Machine-learning estimates, not calculations

Calculations on a complex of Re substituting for Si and S replacing a N atom in β-Si3N4 with ML-predicted HSE06 (remark: shallow levels aren't counted) yield a ε(+1/0) − E_V of 3.06 eV.

With ML-estimated HSE06, we obtain for the nearest-neighbour pair of Cl on the C sublattice and an interstitial Ni atom in 4H-SiC (P63mc) (remark: shallow levels aren't counted) a location of ε(+2/+1) above the valence band edge of 2 eV.

With estimated HSE06, we obtain for the N_i defect paired with one Al atom in place of a host C atom at nearest-neighbour distance in C (Fd-3m) (remark: shallow levels aren't counted) a 0/-1 level relative to the VBM of 3.18 eV.

Calculations on interstitial C next to interstitial vanadium (V, which isn't a vacancy) in alpha-quartz GeO2 (P3121) with ML-estimated HSE yield a binding energy (positive if they attract) (Fermi level at the conduction band's bottom) of 2.69 eV.